ML-r²SCAN+rVV10 with HSE06 band edges predicts that P-3m1 SnS2(0001) on R-3m Al4C3(0001), fit 2 has a valence band offset ΔEv (positive if lower in the substrate) of -1.56 eV.
ML-r²SCAN+rVV10 with HSE06 band edges predicts that WO₃ (001) [P4/nmm]/Ag₂O (100) [Pn-3m] has a valence band offset ΔEv (positive if lower in the substrate) of -1.48 eV.
ML-r²SCAN+rVV10 with HSE06 band edges predicts that TiS₂ (0001) [P-3m1]/Cu₂CdSnTe₄ (101) [I-42m] has a valence band offset ΔEv (positive if lower in the substrate) of -0.03 eV.
ML-r²SCAN+rVV10 with HSE06 band edges gives P42/mnm MgF2(100) on P63/mmc AgAlO2(10-10), fit 2 a valence band offset ΔEv (positive if lower in the substrate) of -4.69 eV.
ML-r²SCAN+rVV10 with HSE06 band edges predicts that P4/nmm LaOCl(001) on P4/nmm PrOBr(001) (remark: 4f levels left out) has a valence band offset ΔEv (positive if lower in the substrate) of -0.31 eV.
ML-r²SCAN+rVV10 with HSE06 band edges gives Ca₃BiN (110) [Pm-3m]/SrZrO₃ (110) [Pm-3m] a valence band offset ΔEv (positive if lower in the substrate) of 4.43 eV.
ML-r²SCAN+rVV10 with HSE06 band edges gives P4/nmm PrSF(001) on P42/mnm SnO2(100), fit 2 (remark: 4f levels left out) a valence band offset ΔEv (positive if lower in the substrate) of 1.81 eV.
ML-r²SCAN+rVV10 with HSE06 band edges predicts that C2/c BeP2(11-1) on I4/mmm Ba2ZrO4(001) has a valence band offset ΔEv (positive if lower in the substrate) of 2.31 eV.
ML-r²SCAN+rVV10 with HSE06 band edges gives NaTmS₂ (0001) [R-3m]/AgGaTe₂ (101) [I-42d] (remark: 4f levels left out) a valence band offset ΔEv (positive if lower in the substrate) of 0.25 eV.
ML-r²SCAN+rVV10 with HSE06 band edges predicts that MgF₂ (100) [P4₂/mnm]/RbCaF₃ (100) [Pm-3m] has a valence band offset ΔEv (positive if lower in the substrate) of -0.46 eV.
ML-r²SCAN+rVV10 with HSE06 band edges predicts that Pnma CaMnO3(010) on C2/m In2Ge2O7(111), fit 2 has a valence band offset ΔEv (positive if lower in the substrate) of 0.69 eV.
ML-r²SCAN+rVV10 with HSE06 band edges predicts that I23 Bi12SiO20(100) on Pbca ZnAs(100) has a valence band offset ΔEv (positive if lower in the substrate) of -2.29 eV.